{"formula": "Sc₄Ga₁₂Si₃Ru", "sg": "Pmc2₁, No. 26", "xc": "ML-r2SCAN meta-GGA", "reflectance (λ = 650 nm) [%]": 61}
{"formula": "Zr2Pd3Au", "sg": "P4mm", "xc": "ML-r2SCAN meta-GGA", "reflectance (λ = 650 nm) [%]": 37}
{"formula": "La₂Ir₁₅Au₂", "sg": "R3̄m, No. 166", "xc": "ML-r2SCAN meta-GGA", "reflectance (λ = 650 nm) [%]": 66}
{"formula": "Zr₆NbRh₂", "sg": "C2/m, No. 12", "xc": "ML-r2SCAN meta-GGA", "reflectance (λ = 650 nm) [%]": 62}
{"formula": "Ca₂NiRh₃Ge₄", "sg": "Fddd, No. 70", "xc": "ML-r2SCAN meta-GGA", "reflectance (λ = 650 nm) [%]": 58}
{"formula": "La₂NbMg₄Ge₃", "sg": "P4̄m2, No. 115", "xc": "ML-r2SCAN meta-GGA", "reflectance (λ = 650 nm) [%]": 50}
{"formula": "LaPt₁₀Bi", "sg": "Pmmm, No. 47", "xc": "ML-r2SCAN meta-GGA", "reflectance (λ = 650 nm) [%]": 64}
{"formula": "La2Cu4Bi3Ge", "sg": "P-4m2", "xc": "ML-r2SCAN meta-GGA", "reflectance (λ = 650 nm) [%]": 55}
{"formula": "Ca₄InMn₃", "sg": "P6̄m2, No. 187", "xc": "ML-r2SCAN meta-GGA", "reflectance (λ = 650 nm) [%]": 59}
{"formula": "LaYRh5C3", "sg": "P4/nmm", "xc": "ML-r2SCAN meta-GGA", "reflectance (λ = 650 nm) [%]": 55}
{"formula": "Sr₂YTa₃", "sg": "P3̄m1, No. 164", "xc": "ML-r2SCAN+rVV10", "reflectance (λ = 650 nm) [%]": 52}
{"formula": "SrRhAsF", "sg": "P4/nmm", "xc": "ML-r2SCAN meta-GGA", "reflectance (λ = 650 nm) [%]": 32}